{"formula": "amorphous In37Zn35Sn28 oxide", "xc": "ML-r2SCAN+rVV10", "remark": "a learned potential made the glass", "tensile modulus [GPa]": 110}
{"formula": "B₇₀H₉Ta₁₅O₆ glass (2.290 g/cc)", "xc": "ML-r2SCAN+rVV10", "remark": "a learned potential made the glass", "tensile modulus [GPa]": 265}
{"formula": "amorphous Pd47Zr26W27", "xc": "ML-r²SCAN", "remark": "a learned potential made the glass; the modulus is about 15% above a fully relaxed glass's", "tensile modulus [GPa]": 113}
{"formula": "amorphous Ba51Si45Al4 oxide", "xc": "ML-r2SCAN+rVV10", "remark": "a learned potential made the glass", "tensile modulus [GPa]": 52}
{"formula": "amorphous Si52As24In19Ge5 oxide", "xc": "ML-r2SCAN+rVV10", "remark": "a learned potential made the glass", "tensile modulus [GPa]": 60}
{"formula": "amorphous Zn43Si38Zr10Al9 oxide", "xc": "ML-r2SCAN+rVV10", "remark": "a learned potential made the glass", "tensile modulus [GPa]": 87}
{"formula": "As₂₅Ge₆S₆₁Te₈ glass", "xc": "ML-r2SCAN+rVV10", "remark": "a learned potential made the glass", "tensile modulus [GPa]": 14}
{"formula": "Ge₁₄S₃₀Se₅₆ glass", "xc": "ML-r2SCAN+rVV10", "remark": "a learned potential made the glass", "tensile modulus [GPa]": 11}
{"formula": "35.1Ga₂O₃-39.2SnO₂-25.7ZnO glass (mol%)", "xc": "ML-r2SCAN+rVV10", "remark": "a learned potential made the glass", "tensile modulus [GPa]": 119}
{"formula": "46.5ZnO-45.4SnO₂-8.1Ga₂O₃ glass (mol%)", "xc": "ML-r2SCAN+rVV10", "remark": "a learned potential made the glass", "tensile modulus [GPa]": 116}
{"formula": "Si₀.₈₄B₀.₀₉Al₀.₀₇O₀.₉₀₁N₀.₆₈ glass", "xc": "ML-r2SCAN+rVV10", "remark": "a learned potential made the glass", "tensile modulus [GPa]": 139}
{"formula": "Ge₄₇S₃₆Se₁₇ glass", "xc": "ML-r2SCAN+rVV10", "remark": "a learned potential made the glass", "tensile modulus [GPa]": 30}
{"formula": "Al₃₄S₅₃Te₁₃ glass", "xc": "ML-r2SCAN+rVV10", "remark": "a learned potential made the glass", "tensile modulus [GPa]": 38}
{"formula": "48.6SiO₂-43.2BaO-8.1Na₂O glass (mol%)", "xc": "ML-r2SCAN+rVV10", "remark": "a learned potential made the glass", "tensile modulus [GPa]": 52}
{"formula": "amorphous Si91Mo9 oxynitride with 39% N", "xc": "ML-r2SCAN+rVV10", "remark": "a learned potential made the glass", "tensile modulus [GPa]": 133}
{"formula": "amorphous Nb44Ta42Zr14 oxide", "xc": "ML-r2SCAN+rVV10", "remark": "a learned potential made the glass", "tensile modulus [GPa]": 82}